Values estimated by a neural network for known or invented materials:

Q: What does ML-HSE06 give for a (111)-oriented surface of Au2RbKI4Cl4 [C2/c, #15] (from the bulk band edges)?
A: The ionization potential is 6.8 eV.

Task: estimate the ML-HSE06 result for a (001)-oriented surface of CaSr2O2Cl2 [I4/mmm, #139] (from the bulk band edges).
Answer: ionization potential 6.3 eV

Q: What does ML-HSE06 give for the (001) surface of Be2V2O7 [C2/c] (from the bulk band edges)?
A: The ionization potential is 8.7 eV.

Task: estimate the ML-r2SCAN result for the (010) surface of MnGeCa [Pbca] (from the bulk band edges).
Answer: ionization potential 3.1 eV

Q: What does ML-HSE06 give for a (101)-oriented surface of Ba3GeO5 [I4/mcm, #140] (from the bulk band edges)?
A: The ionization potential is 5.0 eV.

Task: estimate the ML-HSE06 result for a (20-1)-oriented surface of Cu4Y4K2S9 [C2/m, #12] (from the bulk band edges).
Answer: ionization potential 4.4 eV

Task: estimate the ML-HSE06 result for a (001)-oriented surface of C11H16O3 [C222_1, #20] (from the bulk band edges).
Answer: ionization potential 6.0 eV

Q: What does ML-HSE06 give for a (001)-oriented surface of PrSb3S6 [P2_1/m, #11] (from the bulk band edges) (remark: 4f levels left out)?
A: The ionization potential is 6.1 eV.

Q: What does ML-r2SCAN give for a (110)-oriented surface of WMgCa2O6 [Fm-3m, #225] (from the bulk band edges)?
A: The ionization potential is 6.7 eV.

Task: estimate the ML-HSE06 result for a (110)-oriented surface of Ti3La2O9 [P-1, #2] (from the bulk band edges).
Answer: ionization potential 7.1 eV

Task: estimate the ML-r2SCAN+rVV10 result for a (010)-oriented surface of ScBiCa2Se5 [Cmc2_1, #36] (from the bulk band edges).
Answer: ionization potential 5.8 eV

Q: What does ML-r2SCAN give for the (100) surface of Cd2Sn2As3P [C2] (from the bulk band edges)?
A: The ionization potential is 5.1 eV.

Q: What does ML-HSE06 give for the (001) surface of KBiP2Se6 [P21] (from the bulk band edges)?
A: The ionization potential is 5.4 eV.

Q: What does ML-HSE06 give for a (111)-oriented surface of ZnPb2Si2O7 [C2/c, #15] (from the bulk band edges)?
A: The ionization potential is 6.8 eV.

Task: estimate the ML-HSE06 result for a (101)-oriented surface of BrO2F [P2_12_12_1, #19] (from the bulk band edges).
Answer: ionization potential 9.0 eV

Q: What does ML-HSE06 give for a (100)-oriented surface of Al3InSb4 [P-43m, #215] (from the bulk band edges)?
A: The ionization potential is 5.1 eV.

Q: What does ML-HSE06 give for the (11-1) surface of C13H15BrO3 [P21] (from the bulk band edges)?
A: The ionization potential is 6.4 eV.

Q: What does ML-HSE06 give for a (011)-oriented surface of Bi2Ca2O7 [Imma, #74] (from the bulk band edges)?
A: The ionization potential is 7.3 eV.

Q: What does ML-HSE06 give for the (010) surface of S2H10CdCl4N2 [P21/c] (from the bulk band edges)?
A: The ionization potential is 7.5 eV.

Task: estimate the ML-r2SCAN result for a (001)-oriented surface of BeKHCl2 [Pnma, #62] (from the bulk band edges).
Answer: ionization potential 6.8 eV

Q: What does ML-HSE06 give for a (31-1)-oriented surface of ZrCu2Bi2S5 [C2/m, #12] (from the bulk band edges)?
A: The ionization potential is 5.1 eV.

Task: estimate the ML-r2SCAN result for a (010)-oriented surface of Zn8Li6O11 [Pbcn, #60] (from the bulk band edges).
Answer: ionization potential 5.6 eV

Q: What does ML-HSE06 give for a (100)-oriented surface of Lu2Si2O7 [P4_12_12, #92] (from the bulk band edges)?
A: The ionization potential is 9.2 eV.

Task: estimate the ML-HSE06 result for a (10-1)-oriented surface of SnI2 [C2/m, #12] (from the bulk band edges).
Answer: ionization potential 5.9 eV